Estimated by a model fitted to DFT

| Compound | Theory | Work per unit area to separate the interface into two free surfaces [J/m^2] |
|---|---|---|
| C11b TaNi2(001)/monoclinic Ni3Sn4(001) stack | ML-estimated r²SCAN+rVV10 | 3.15 |
| rhombohedral molybdenum diboride (10-14)/tetragonal niobium arsenide (001) stack | ML-estimated r²SCAN+rVV10 | 3.96 |